Calculated results with some random noise added

formula & case & method & (0/−1) acceptor level above the valence band [eV] \\
\hline
monoclinic HfO2 & tantalum–yttrium complex (TaHf–YHf) & approximate hybrid DFT (HSE06) & 4.51 \\